Formula, Space group, Case, Method, Result
hexagonal Ba1 Ca3 Hg2 Ra9 Se13, "P6_3mc, No. 186", -, ML-r²SCAN+rVV10, hole density of states mass 3.15 m_e
Ni2AcSn, P63/mmc, -, ML-r2SCAN, Young's modulus 80 GPa
orthorhombic Ba1 Mg2 N6 Sr1 Ta2, "Pmmn, No. 59", "(001)-oriented surface, from the bulk band edges", ML-r2SCAN, electron affinity 0.76 eV
orthorhombic In2 Mg4 Zn1, "Cmcm, No. 63", -, ML-r2SCAN, permittivity at 633 nm (ε1) -31.0